formula, symmetry, system, method, remark, result
P63/mmc Mg(10-10) on Cmcm ZrSi2(010), -, -, ML-r2SCAN+rVV10, this method failed a lab check, separation work 2.5 J m-2
Ni₇Co, #71, "one cobalt and one nickel atom with their lattice sites swapped, charge: 0", ML-r2SCAN, -, total energy change on exchanging the positions of two nearby atoms -0.1 eV
Y3Cu3Sb4, I-43d, "Si on Sb's site, in the growth that favours it most", ML-r2SCAN with HSE06 band edges, further charges may be stable, E_form (EF at midgap) 1.0 eV
PtSb in contact with InP(110), -, -, ML-r2SCAN with HSE06 band edges, this method failed a lab check, φBn 0.4 eV
(11̄0)-oriented SrNiZn₄ surface, #2, -, ML-r2SCAN, -, E_surf 0.9 J m-2
"Cr₃Ga in contact with Si(001), with interfacial Pt", -, -, ML-r2SCAN with HSE06 band edges, this method failed a lab check, φBn 0.6 eV
amorphous 48Ta₂O₅–48B₂O₃–4Al₂O₃ (mol%), -, -, ML-r2SCAN, a learned potential made the glass, total dielectric constant (electronic + ionic) 10
Zn3Ga4Al2, P3m1, "neutral Zn vacancy, Zn-rich", ML-r2SCAN, -, energy of formation 0.0 eV
NbGe₂ in contact with H-terminated diamond(111), -, -, ML-r2SCAN, -, interfacial energy 0.6 J m-2
amorphous Sn62Ni38 oxide, -, -, ML-r2SCAN with HSE06's shift, a learned potential made the glass; this method failed a lab check, predicted optical band gap Eg from the Tauc plot 2.4 eV
Yb₂CuGa₆, #12, -, ML-r2SCAN, -, shear modulus 42 GPa
Cu₂Ru₃Al₂, #12, -, ML-r2SCAN, -, intraband plasma frequency 3.5 eV